Properties predicted by machine learning for materials that may not exist (not first-principles results)

With ML-r²SCAN, we obtain for LiBC7 in Pnma an energy separation between the two lowest conduction bands of 0.05 eV. With ML-r²SCAN, we obtain for rhombohedral Sr3SeO6 in No. 148 an energy separation between the two lowest conduction bands of 1.70 eV. With ML-r2SCAN+rVV10, we obtain for monoclinic YPSe3 in No. 4 an energy separation between the two lowest conduction bands of 0.35 eV. With ML-r2SCAN+rVV10, we obtain for Cs2ZnAsH in P21/m an energy separation between the two lowest conduction bands of 0.15 eV. Calculations on C16Tl6O10Pb2 in I4122 with ML-r2SCAN+rVV10 yield an energy separation between the two lowest conduction bands of 0.05 eV. With ML-r²SCAN, we obtain for Nd(SO3)Br in Pnma an energy separation between the two lowest conduction bands of 0.00 eV. Calculations on cubic Rb2HgRhF6 in No. 225 with ML-r²SCAN yield an energy separation between the two lowest conduction bands of 2.02 eV. Calculations on MgBe2WN4 in I-42m with ML-r2SCAN+rVV10 yield an energy separation between the two lowest conduction bands of 0.82 eV.